amorphous Si–La–Zr–O (18.6 at.% Si, 10.9 at.% La, 5.6 at.% Zr and 64.9 at.% O) was studied in ML-r2SCAN with HSE06's shift (remark: a learned potential made the glass; this method failed a lab check), where its predicted Tauc gap equals 5.92 eV.
BaEu7Ga3Co8Ge21 in R3m was studied in ML-r2SCAN, where its plasma frequency equals 1.50 eV.